Estimated by a model fitted to DFT

Q: What does ML-HSE06 give for Re on the Hf sublattice paired with the Ta-on-Hf substitution at nearest-neighbour distance in monoclinic HfO2?
A: The pair binding energy at total charge 0 is 0.22 eV.

Q: What does ML-estimated HSE06 give for the B_Ga-B_Ga complex in wurtzite GaN?
A: The binding energy evaluated at mid-gap is -0.05 eV.

Task: estimate the ML-predicted HSE06 result for Bi occupying one Si site and one Ag atom in place of a host Si atom side by side in silicon.
Answer: binding energy for Ag_Si(0) + Bi_Si(+1) → Ag_Si–Bi_Si(+1) 0.38 eV

Task: estimate the estimated HSE06 result for the Al-on-Si substitution and Cu occupying one C site side by side in 3C-SiC.
Answer: binding energy at E_F = the conduction band's bottom -0.74 eV